Calculated results with some random noise added

zircon (ZrSiO₄), La_Zr-La_Zr complex; approximate hybrid DFT (HSE06); complex binding energy (energy cost of separating the pair) for neutral pair from neutral constituents: 0.4 eV
sinoite (disilicon dinitride oxide), C_N-V_N complex; approximate hybrid DFT (HSE06) (remark: C_N–v_N can rearrange into a lower defect; v_N(+3) can rearrange into a lower defect; v_N can rearrange into a lower defect); complex binding energy (energy cost of separating the pair) for C_N⁰ + V_N³⁺ ⇌ (C_N–V_N)³⁺: 0.19 eV